## BaFe2O6Sr2 (space group I4/mmm)
ML-r²SCAN+U shifted to the HSE06 gap results
index of refraction at 589 nm: 2.10